| formula | method | remark | result |
|---|---|---|---|
| amorphous As70Al24La6 oxide | ML-HSE06 | a learned potential made the glass | predicted Eg including tail states 4.72 eV |
| amorphous magnesium tantalum aluminum scandium oxide (Ta/(Mg+Ta+Al+Sc) = 0.25, Al/(Mg+Ta+Al+Sc) = 0.11, Sc/(Mg+Ta+Al+Sc) = 0.1) | ML-HSE06 | a learned potential made the glass | predicted Eg including tail states 5.02 eV |
| amorphous yttrium aluminum magnesium oxide (Al/(Y+Al+Mg) = 0.14, Mg/(Y+Al+Mg) = 0.04) | ML-r2SCAN | a learned potential made the glass | predicted Eg including tail states 4.00 eV |
| amorphous As16Sb9Te75 | ML-r²SCAN+D3 | a learned potential made the glass | predicted band gap excluding tail states 0.88 eV |